| Compound | Symmetry | Method | Interband ε2 (0.75 eV) |
|---|---|---|---|
| SrNi2Pd9 | P6/mmm, no. 191 | ML-DFT-r2SCAN | 58 |
| Cu3MnS4 | I-42m, no. 121 | ML-DFT-r2SCAN | 14.0 |
| NiPt3 | Pm-3m, no. 221 | ML-DFT-r2SCAN | 68 |
| MgAg2Rh6 | Immm, no. 71 | ML-DFT-r2SCAN | 97 |
| SrYSe2 | P4/mmm, no. 123 | ML-DFT-r2SCAN | 1.71 |
| WRhPt2 | I-4m2, no. 119 | ML-DFT-r2SCAN | 38.0 |
| Ca2CoNiGa4 | Amm2, no. 38 | ML-DFT-r2SCAN | 43.3 |
| Ca14Mg3Ge7B2Ir7 | Pmmm, no. 47 | ML-r2SCAN+rVV10 | 19.6 |